All values below are estimates from a machine-learned model of what the named method would give, not calculations or measurements. Some random noise has been added.

Using ML-DFT-HSE06, we find that the binding energy (positive if they attract) (between neutral defects) for Mn at an interstitial site complexed with Mo at an interstitial site in HfO2 (hafnium oxide) (Pca21) is about 0.77 eV.
For the binding energy of the complex (neutral defects, energy released on pairing) for the complex formed by substitutional carbon on the sulfur site and substitutional arsenic on the sulfur site in 2H-WS2 (P6_3/mmc), the ML-DFT-HSE06 value is 1.2 eV.
The value we adopt for the ML-DFT-HSE06 binding energy for neutral pair from neutral constituents (energy released on pairing) of Br on O's site next to interstitial Nb in ZrSiO4 (I41/amd) is -0.41 eV.
ML-DFT-HSE06 predicts the binding energy (positive if they attract) (between neutral defects) for As on Hf's site next to Br on O's site in HfZrO4 (Pc, an ordered alloy) to be about 2.12 eV.
Next is a Br_{S}-Znᵢ pair in zinc blende ZnS, where ML-DFT-HSE06 puts the association energy for neutral pair from neutral constituents (positive = bound) at 0.2 eV.
